Source of all values: a machine-learned model estimating the named method's output, not calculations or measurements. Some random noise has been added.

The predicted impurity-modified work of separation for Pd2Si(11-21) (Fe2P structure) coated with Cr(110), with 13.2 atoms/nm² of C at the boundary (remark: this method has passed no lab check, and failed one on pairs that react), using ML-r2SCAN+rVV10, is 1.30 J/m².
Method: ML-r2SCAN+rVV10; property: relaxed interfacial work of separation; structure: Au(001) in contact with rutile-type GeO2(100) across an interface containing F at 0.44 monolayer coverage (remark: this method failed a lab check: a work of adhesion's change between two substrates); value: 1.4 J/m2.
Next is the interface between Ga(010) and VN(110) (rock salt structure) containing Ti at 1.50 monolayer coverage (remark: this method has passed no lab check, and failed one on pairs that react), where ML-r2SCAN+rVV10 puts the relaxed separation work at about 4.3 J/m2.
In the ML-r2SCAN+rVV10 description of Nb(110) on MgTiO3(10-14) (ilmenite structure) with 8.0 atoms of H per square nanometre trapped beneath the film (remark: this method failed a lab check: a work of adhesion's change between two substrates), the interfacial work of separation (both surfaces relaxed, impurity retained by the one that binds it more strongly) is 1.49 J/m2.
For a layer of Na(110) on a substrate of B-ended TiB2(0001) (aluminium diboride structure) with Al impurities at 1.3e15 cm⁻² sandwiched between them (remark: not checked against measurements), ML-r2SCAN gives the relaxed work of separation as 1.0 J/m2.
With exchange and correlation described by ML-r2SCAN, the relaxed work of separation for the Au(111)/C40-type VSi2(0001) junction incorporating B at 1.00 monolayer coverage (remark: not checked against measurements) is about 1.66 J/m².
In ML-r2SCAN+rVV10, the relaxed work of adhesion associated with the W(110)/SiO2(0001) (quartz structure) junction incorporating Si at an areal density of 2.4 nm^-2 (remark: this method failed a lab check: a work of adhesion's change between two substrates) is 0.6 J/m2.
For the relaxed interfacial work of separation of the Os(0001)/TiSi2(010) (C54 structure) interface after the addition of H at an areal density of 12.3 nm^-2 (remark: not checked against measurements), ML-r2SCAN yields about 2.4 J/m².
For reference, the ML-r2SCAN+rVV10 relaxed work of separation (impurity left on the energetically preferred surface) for the interface between Pt(111) and rock salt-type MgO(110) containing 1.0e15 atoms/cm² of Mn (remark: this method failed a lab check: a work of adhesion's change between two substrates) is 3.0 J/m².
With exchange and correlation described by ML-r2SCAN, the relaxed work of separation (cost per unit area of detaching the film, with the impurity on the more favourable face) for Ni(001) on ZrO2(101) (tetragonal zirconia structure) with 9.9 atoms/nm² of O where the two meet (remark: not checked against measurements) is about 0.5 J/m².
Result for an overlayer of Ta(110) on C-ended antiperovskite-type Ti3AlC(111) with a sheet density of 2.8e14 Cl atoms per cm² at the buried interface (remark: not checked against measurements), ML-r2SCAN level, relaxed interfacial work of separation: 3.00 J/m².
